Surrogate-model predictions

HfO2 (space group Pca21), Si on O's site next to Zr on Hf's site by estimated HSE06 (remark: shallow levels aren't counted) -> transition level above valence band (+6/+4) 2.32 eV
wurtzite ZnO, Ti interstitial migration, q = +2 by ML-predicted HSE06 -> migration barrier 1.23 eV
3C-SiC (space group F-43m), interstitial H next to interstitial vanadium (V, which isn't a vacancy) by ML-predicted HSE06 (remark: shallow levels aren't counted) -> transition level below conduction band (+1/0) 0.5 eV
ZnGaInO4 (space group P2/m), Mg-for-Ga substitution adjacent to a Sn-for-Zn substitution, chemically ordered alloy by estimated HSE06 -> binding energy (positive if they attract) (Mg_Ga(-1) + Sn_Zn(+2) → Mg_Ga–Sn_Zn(+1)) 0.76 eV
wurtzite GaN, vacancy-assisted diffusion of substitutional Na on Ga sites, q = -5 by estimated r2SCAN -> migration barrier 2.24 eV
rutile GeO2, B-for-Ge substitution adjacent to a Ni-for-Ge substitution by ML-HSE06 (remark: shallow levels aren't counted) -> transition level above valence band (-1/-2) 1.71 eV
MgO (space group Fm-3m), Br-for-O substitution adjacent to an interstitial Ni atom by estimated HSE06 (remark: shallow levels aren't counted) -> transition level above valence band (+4/+3) 0.04 eV
α-Al2O3, Sn-for-Al substitution adjacent to an interstitial Li atom by surrogate HSE06 (remark: shallow levels aren't counted) -> transition level above valence band (+2/0) 5.2 eV
diamond (C), vacancy adjacent to an interstitial vanadium atom by ML-estimated HSE06 (remark: shallow levels aren't counted) -> transition level below conduction band (+1/0) 3.29 eV
zinc-blende ZnSe, Ge interstitial migration, q = +2 by surrogate r2SCAN -> migration barrier 0.87 eV
α-quartz SiO2 (space group P3221), Ga on O's site next to Mg on Si's site by ML-HSE06 (remark: shallow levels aren't counted) -> transition level above valence band (+1/0) 3.92 eV
monoclinic ZrO2, Ag-for-Zr substitution adjacent to an interstitial Cl atom by ML-estimated HSE06 -> binding energy (positive if they attract) (Ag_Zr(+1) + Cl_i(+1) → Ag_Zr–Cl_i(+2)) 1.05 eV
wurtzite AlN (space group P63mc), Ge on Al's site next to interstitial Co by ML-predicted HSE06 (remark: shallow levels aren't counted) -> transition level above valence band (0/-1) 4.95 eV
2H-WS2 (space group P63/mmc), Te-for-S substitution adjacent to an interstitial Ni atom by ML-estimated HSE06 -> binding energy (positive if they attract) (Te_S(0) + Ni_i(+1) → Te_S–Ni_i(+1)) -0.05 eV
rutile SnO2 (space group P42/mnm), Ca-for-Sn substitution adjacent to a Zn-for-Sn substitution by ML-HSE06 (remark: shallow levels aren't counted) -> transition level below conduction band (-3/-4) 0.23 eV
cubic In2O3, Be-for-In substitution adjacent to a Zn-for-In substitution by estimated HSE06 -> binding energy (positive if they attract) (between neutral defects) 1.09 eV
zinc-blende GaP, Si-for-Ga substitution adjacent to an interstitial C atom by ML-predicted HSE06 -> binding energy (positive if they attract) (Si_Ga(+1) + C_i(0) → Si_Ga–C_i(+1)) 0.51 eV
beta-Si3N4 (space group P63/m), Mg on Si's site next to Zr on Si's site by ML-estimated HSE06 (remark: shallow levels aren't counted) -> transition level above valence band (+1/0) 0.16 eV
zinc-blende CdTe, vacancy-assisted diffusion of substitutional W on Cd sites, q = -3 by ML-predicted r2SCAN -> migration barrier 1.5 eV
c-Si, substitutional Sb adjacent to an interstitial vanadium atom by estimated HSE06 (remark: shallow levels aren't counted) -> transition level below conduction band (+2/+1) 0.51 eV
cuprite Cu2O, Au interstitial migration, q = -1 by ML-estimated r2SCAN -> migration barrier 0.5 eV
monoclinic Ga2O3, In-for-Ga substitution adjacent to a Li-for-Ga substitution by surrogate HSE06 (remark: shallow levels aren't counted) -> transition level above valence band (0/-1) 1.36 eV
zinc-blende InP, Hf-for-In substitution adjacent to a S-for-P substitution by estimated HSE06 (remark: shallow levels aren't counted) -> transition level below conduction band (+1/0) 0.05 eV
CaF2 (space group Fm-3m), K on Ca's site next to interstitial F by ML-estimated HSE06 -> binding energy (positive if they attract) (Fermi level at mid-gap) -0.05 eV